In0.625Ga0.375As0.125P0.875/InP heterojunction grown on InP(001)
functional: ML-HSE06 + SOC
estimated first layer's gap: 1.23 eV

Sn2ZrF8 (space group C2/m)
functional: ML-DFT-r2SCAN
hole density of states mass: 3.38 m_e

SrCuAuSi2 (space group I-4m2)
functional: ML-DFT-r2SCAN
interband ε2 (3 eV): 13.3

Ba4SrFeSb2O12 (space group R-3m)
functional: ML-r2SCAN+U
longitudinal sound speed: 5.24 km/s

Ti16H22N2O20P4Zn3 (space group P-1)
functional: ML-r2SCAN+rVV10 shifted to the HSE06 gap
refractive index at long wavelengths: 2.39

Tl2Sn3GeS11 (space group P-3m1)
functional: ML-r2SCAN+rVV10 shifted to the HSE06 gap
onset of direct absorption at 10 per μm: 2.69 eV

V5Mn4Pd (space group P4/mmm)
functional: ML-DFT-r2SCAN
reflectance (650 nm): 51.1 %

Na2AgTaS4 (space group Fddd)
functional: ML-r2SCAN + SOC
valence spin splitting coefficient α: 0.0000 eV Å

RbKThBr6 (space group C2)
functional: ML-r2SCAN+rVV10 shifted to the HSE06 gap
estimated onset above band gap: 0.073 eV

Ba2SCu3 (space group Fmmm)
functional: ML-DFT-r2SCAN
highest plasma frequency: 3.46 eV

RbKTl2Br4 (space group P2/m)
functional: ML-r2SCAN+rVV10
electron density of states mass: 0.52 m_e

MgCo4Zn8 (space group I4/mmm)
functional: ML-DFT-r2SCAN
cohesive energy with spin-orbit coupling: 2.54 eV/atom